Neural-network predictions for materials that may not exist (not first-principles results)

[ML-r2SCAN+rVV10] Nb4Te3Mo4Se9I4 (C2/m): ΔEf = -0.75 eV per atom
[ML-r2SCAN] Tl₃BrF₃ (C2/m): ΔEf = -1.65 eV per atom
[ML-r2SCAN+rVV10] Zn₂CdCl₅ (C2/m): ΔEf = -1.27 eV per atom
[ML-r2SCANh] Sr₆CdHfB₆O₁₈ (R3̄): ΔEf = -3.02 eV per atom